Estimates, from a fitted model

The room-temperature ML-estimated electrical resistivity of Mn5N2 comes to 68 μΩ cm.
ML-estimated room-temperature resistivity (Tl0.98Pb0.02): 54 microhm-centimetres
Bear in mind that Ta3AlSi2 has an ML-estimated electrical resistivity of 76 μΩ·cm.
Among its properties, Al6CoTe2 (P-62m) has an ML-estimated resistivity of 116 μΩ-cm.